Approximate values: calculated results with some random noise added.

For the Mg–Ti complex (Mg_Zr–Ti_Zr) in baddeleyite (zirconium(IV) oxide), approximate r2SCAN gives the ΔE relative to the closest pair (lowest found, q = -2, d = 4.56 Å) as about 0.21 eV.
Result for B on Si's site next to Ti on Hf's site in HfSiO4 (I41/amd), approximate PBE0 level, (-1/-2) defect level above the top of the valence band: about 4.53 eV.
Within the approximate r2SCAN approximation, the barrier to long-range migration in three dimensions for V_Si-mediated Se_Si diffusion in carborundum (SiC) (F-43m, #216, 3C, q = +1, unpaired electrons: 1) takes the value 6.64 eV.
Method: approximate HSE06; property: (-1/-2) defect level below the bottom of the conduction band; structure: the Ca–Zn complex (Ca_Ga–Zn_Ga) in β-gallium sesquioxide (C2/m, #12); value: 2.17 eV.
The conduction-band offset (MgS0.5625Se0.4375 minus GaP0.8125Sb0.1875) obtained with approximate HSE06 + spin-orbit coupling for a GaP0.8125Sb0.1875/MgS0.5625Se0.4375 heterostructure (substrate: GaAs(110)) (remark: this method failed a lab check: barrier for electrons) is about 0.12 eV.
The approximate r2SCAN value of the metastable (+4/+3) defect level above the top of the valence band for the Si–vacancy complex (Si_Ga–V_N) in alpha-gallium mononitride (remark: Si_Ga–v_N(+4) may not be converged) is 0.25 eV.
The approximate r2SCAN prediction for the Ea for diffusion of V_Pt-mediated Ti_Pt diffusion in platinum (Pt) (Fm-3m, #225, fcc) (remark: The lowest form has the vacancy as far from the guest as the definition allows, so they may repel, and be kept together only by the definition) is 2.09 eV.
For migration of the Cl interstitial in germanium(IV) oxide (GeO2) (P3_121, #152, α-quartz, q = +1), approximate r2SCAN gives the [0 0 1] migration barrier as 1.06 eV.
Modelling the Si-doped Ir Σ11(113) GB (tight substitutional site) with approximate r²SCAN (Ansatz, on a learned potential's structure, coarse mesh), one finds that the grain boundary segregation energy per defect is about -0.8 eV.
The value we adopt for the approximate HSE06 E_seg (relative to bulk Si0.25Ge0.75) of Ge on (001)-oriented Si0.25Ge0.75 with Tl occupying Ge or Si lattice sites at the interface (impurity sheet density 1.59×10¹⁴ cm⁻²) (remark: the alloy is an ordered stand-in) is -0.1 eV.
The approximate HSE06 (VASP, unrelaxed) data give the segregation energy E_seg from the bulk for the Si/amorphous Ti0.50Si0.50 interface (sample 23) with Ga in place of Si at site 1 of layer 1 (neighboring atoms: 1 Ti and 4 Si) as about -1.30 eV.
For the energy at the Ge site in the second atomic layer of Si0.5Ge0.5 relative to the main interface site of P_Ge or P_Si at the Si0.5Ge0.5/Ge(001) heterointerface (impurity sheet density 1.55×10¹⁴ cm⁻²) (remark: the alloy is an ordered stand-in), approximate r2SCAN yields -0.02 eV.
Q: What is the approximate HSE06 barrier to long-range migration in three dimensions for V_Se-mediated S_Se diffusion in zinc monoselenide (ZnSe) (F-43m, #216, zinc-blende, q = 0)? A: 2.38 eV.
Applied to V_Ta-mediated Al_Ta diffusion in elemental tantalum (Ta) (Im-3m, #229, bcc), approximate r2SCAN gives the barrier to long-range migration in three dimensions as 0.99 eV.
In this work, the (+2/+1) defect level below the bottom of the conduction band for the Ti–H complex (Ti_Ga–H_i) in β-gallium sesquioxide at the approximate HSE06 level is 1.08 eV.
Q: What is the approximate HSE06 (0/-2) defect level above the top of the valence band for the Si–O complex (Si_Zr–O_i) in m-zirconium(IV) oxide? A: 2.23 eV.
Turning to the Sc–W complex (Sc_Hf–W_Hf) in hafnium zirconate (HfZrO4) (Pc, #7, ordered alloy structure), the approximate HSE06 (+2/+1) defect level below the bottom of the conduction band amounts to about 5.53 eV.
